formula & space group & method & remark & highest optical phonon frequency at Γ [cm-1] \\
\hline
Sn$_{6}$H$_{12}$MnN$_{8}$O$_{2}$ & C2/c, monoclinic & ML-r2SCAN+rVV10 & without LO-TO splitting & 3713 \\
Ti$_{10}$Ta$_{5}$C$_{12}$ & R3, rhombohedral & ML-r²SCAN & without LO-TO splitting & 731 \\
Ba$_{3}$AuO & C2/m, monoclinic & ML-r²SCAN & without LO-TO splitting & 258 \\
CsCa(CO3)F & P-62m & ML-r²SCAN & without LO-TO splitting & 1476 \\